- c-BN(001) contacted by CoPt: ML-r2SCAN with HSE06 band edges (remark: this method failed a lab check) n-type Schottky barrier height 3.49 eV
- Cd<sub>3</sub>CaO<sub>4</sub> (Pmn2<sub>1</sub>), Cd monovacancy (V<sub>Cd</sub>), under the most favorable growth conditions for the defect: ML-r2SCAN with HSE06 band edges (remark: further charges may be stable) defect formation enthalpy with the Fermi energy at midgap 4.14 eV
- Cmcm TiSi2(021) on P42/mnm SnO2(110), fit 2: ML-r2SCAN+rVV10 with HSE06 band edges (remark: this method failed a lab check) n-type Schottky barrier height -0.39 eV
- P impurity in Cu at T = 650 K: ML-r²SCAN grain-boundary segregation free energy ΔG<sub>seg</sub> -0.85 eV
- Li<sub>7</sub>GaCr<sub>6</sub>O<sub>14</sub> (R-3): ML-r2SCAN+U ΔE<sub>f</sub> -2.36 eV atom⁻¹
- Ca<sub>4</sub>LaAu<sub>5</sub>(100) (P4/mmm): ML-r²SCAN work function Φ 3.49 eV
- film of Ag<sub>3</sub>V on amorphous HfO<sub>2</sub>, with 4.5 interfacial O atoms per nm²: ML-r²SCAN (remark: a learned potential made the glass; this method failed a lab check) effective metal work function 4.77 eV
- F-43m BP(110) on an I-42m Cu<sub>2</sub>CdSnS<sub>4</sub>(001) substrate, fit 2: ML-r2SCAN+rVV10 with HSE06 band edges VBO (BP relative to Cu<sub>2</sub>CdSnS<sub>4</sub>) -0.54 eV
- CoMnCr<sub>2</sub>O<sub>6</sub> (R3): ML-r2SCAN+U electron effective mass m* 5.4 m_e
- titanium cobalt antimonide (TiCoSb) (F-43m), (110) slab, from the bulk band edges: ML-r²SCAN valence band maximum below the vacuum level 4.58 eV
- P4<sub>2</sub>/mnm MgF<sub>2</sub>(100) on I4mm BaSrTi<sub>2</sub>O<sub>6</sub>(100) [perovskite (110)]: ML-r2SCAN+rVV10 (remark: this method failed a lab check) ideal work of separation 1.53 J m-2
- LaCrSi (P4/nmm): ML-r²SCAN plasma frequency 1.92 eV